Rough figures, taken from calculations and perturbed at random.

The table lists the approximate HSE06 binding energy (positive if they attract) (F_O(+1) + Mg_Hf(0) → F_O–Mg_Hf(+1)) for a magnesium–fluorine defect pair (Mg$_\text{Hf}$–F$_\text{O}$) in m-HfO$_{2}$ (remark: the host may rearrange around F_O–Mg_Hf(+1)) as 0.53 eV.
Method: approximate r2SCAN+rVV10 with HSE06 band edges; property: hole barrier from the lower sheet into the upper; structure: a bilayer with MgI$_{2}$ on top of HfS$_{2}$ (remark: this method failed a lab check: barrier for holes); value: -0.2 eV.
The approximate r2SCAN (Ansatz, on a learned potential's structure, mesh ang: 32) functional places the segregation energy per defect for a Σ27(115) grain boundary in Cu with S for its tight atom, in a 2-fold cell at about -0.22 eV.
In approximate HSE06, the segregation energy (from the interior of In0.5Ga0.5P) associated with O substituting for As or P at the In$_{0.5}$Ga$_{0.5}$P/GaAs(001) interface (1.56 × 10¹⁴ atoms per square centimeter) is -0.04 eV.
Within approximate HSE06, the metastable transition level below conduction band (-2/-3) for a fluorine–strontium defect pair (F$_\text{i}$–Sr$_\text{Hf}$) in monoclinic HfO$_{2}$ (remark: Sr_Hf–F_i can rearrange into a lower defect) comes to about 3.66 eV.
